# Output of a DFT surrogate for known or invented materials

1. amorphous Si58Al23B19 oxide: ML-r²SCAN+rVV10 (remark: a learned potential made the glass) modulus of elasticity in tension 63 GPa
2. As<sub>2</sub>O<sub>10</sub>PuZn<sub>2</sub> (space group C2/m): ML-HSE06 predicted bandgap 3.28 eV